Surrogate-model predictions

formula, theory, remark, work of separation [J/m²]
LaH2(110) [Fm-3m]/BaSe(100) [Fm-3m] junction, ML-estimated r2SCAN+rVV10, this method failed a lab check: work of separation, 0.57
CaI2(0001) [P-3m1]/Li2Te(111) [Fm-3m] junction, ML-estimated r2SCAN+rVV10, -, 0.22
CsPbF3(100) [Pm-3m]/BaI2(100) [Pnma] junction, ML-estimated r2SCAN+rVV10, -, 0.22
Ti5Te4(110) [I4/m]/TaB(001) [Cmcm] junction, ML-estimated r2SCAN+rVV10, -, 1.88